Output of a DFT surrogate for possibly hypothetical materials (not first-principles results):

Crystal & Space group & Theory & Shear modulus [GPa] \\
\hline
MgGa$_2$Te$_2$S$_2$ & P2/m & ML-r2SCAN+rVV10 & 18.4 \\
BaSrAg$_4$P$_8$ & Fddd & ML-r2SCAN meta-GGA & 29.0 \\
NiCo$_3$S$_6$Te$_6$ & Cmmm & ML-r2SCAN meta-GGA & 29.0 \\
Ga$_3$LaO$_6$ & R$\bar{3}$ & ML-r2SCAN+rVV10 & 65 \\
In$_2$SbO$_5$F & Pnma & ML-r2SCAN meta-GGA & 66 \\
Zr2HfSb3 & P-4m2 & ML-DFT-LDA & 55 \\
MgCu2HgIr2 & Pn-3 & ML-r2SCAN meta-GGA & 56 \\
CaHf$_3$N$_4$ & R$\bar{3}$m & ML-r2SCAN meta-GGA & 162 \\
CsTaOCl$_4$ & C2 & ML-r2SCAN meta-GGA & 8.7 \\
Li$_3$Hf$_2$In$_4$Fe$_3$Pt$_3$Rh & F$\bar{4}$3m & ML-r2SCAN meta-GGA & 52 \\
Ni$_3$GaSi$_5$ & P3m1 & ML-r2SCAN meta-GGA & 65 \\
CaTeO3 & Imma & ML-r2SCAN+U & 23.5 \\
CdAl$_2$Cl$_8$ & C2/c & ML-r2SCAN+rVV10 & 5.8 \\
Ta$_3$Sb$_2$C$_2$ & R$\bar{3}$m & ML-r2SCAN meta-GGA & 36.0 \\
YZrAlPd2 & Cmmm & ML-r2SCAN meta-GGA & 34.0 \\
Co$_2$Al$_3$As & Amm2 & ML-r2SCAN meta-GGA & 68 \\
V6GeAs & Pm-3 & ML-r2SCAN meta-GGA & 95 \\
W$_2$Ta$_3$ & I4/mmm & ML-r2SCAN meta-GGA & 75 \\
Zr$_2$Mo$_3$Si$_4$ & P2$_1$/c & ML-r2SCAN meta-GGA & 112 \\
Ag$_2$AuVS$_4$ & I$\bar{4}$2m & ML-r2SCAN meta-GGA & 11.0 \\
Mn$_2$ZrMoO$_6$ & Fm$\bar{3}$m & ML-r2SCAN meta-GGA & 80 \\
MgSiF$_6$ & P$\bar{3}$1c & ML-r2SCAN meta-GGA & 49 \\
Ba2AlFe2Ge3 & Cm & ML-r2SCAN meta-GGA & 30.8 \\
CRu$_3$ & P$\bar{6}$m2 & ML-r2SCAN meta-GGA & 193 \\
ZnTeS$_4$ & Imma & ML-r2SCAN meta-GGA & 17.8 \\
Sr$_6$InCu$_{10}$P$_5$ & R$\bar{3}$m & ML-r2SCAN+rVV10 & 33.4 \\
CaSc$_2$ZrS$_6$ & C2/m & ML-r2SCAN+rVV10 & 31.0 \\
In2AlS4 & I-43m & ML-r2SCAN meta-GGA & 12.3 \\
Hf6Zr2Ir3Pd & Pmm2 & ML-r2SCAN meta-GGA & 50 \\
SnP$_3$ & R$\bar{3}$m & ML-r2SCAN+rVV10 & 30.9 \\
Na$_4$SiSe$_4$ & Pnma & ML-r2SCAN meta-GGA & 11.2 \\
Cu3Ti4N4Se4 & R-3m & ML-r2SCAN meta-GGA & 52 \\